{"compound": "MgSc5Al2", "space_group": "Pbam", "method": "ML-DFT-r2SCAN", "ε2^inter(0.75 eV)": 45.8}
{"compound": "Ti4Cu2W", "space_group": "P-1", "method": "ML-DFT-r2SCAN", "ε2^inter(0.75 eV)": 56}
{"compound": "MnIr3", "space_group": "R3", "method": "ML-DFT-r2SCAN", "ε2^inter(0.75 eV)": 101}
{"compound": "Sr4In2Ga3", "space_group": "C2/m", "method": "ML-DFT-r2SCAN", "ε2^inter(0.75 eV)": 32.7}